Estimates, from a fitted model

Each compound, then its ML-estimated dielectric constant
Cd$_{0.9}$H$_{7}$Mo$_{2}$C$_{5.1}$NO$_{9}$ (No. 14) = 5.9
LuGaO3 = 12.1
Zn$_{2}$Te$_{3}$Se$_{8}$ = 25.8
CaBi$_{2}$PdS$_{6}$ = 33.7
NdTiPO$_{6}$ = 18.3
NaFe5O8 = 16.8
Ba$_{2}$CaGe$_{2}$O$_{7}$ = 10.3
MnF4 = 5.5